Surrogate-model predictions

Crystal, Functional, Remark, Ideal work of separation (W_sep) [J/m²]
Ba₂ZrO₄(001) on top of orthorhombic SrZrO₃(010), ML-predicted r²SCAN+rVV10, -, 2.6
Zr₃Te(110) on top of NiMnSb(110), ML-predicted r²SCAN+rVV10, -, 3.3
NiGe(001) on top of SiO₂(110) (I-42d), ML-predicted r²SCAN+rVV10, this method failed a lab check: work of separation, 1.3
CaO₂H₂(0001) on top of InN(0001)A, ML-predicted r²SCAN+rVV10, -, 0.6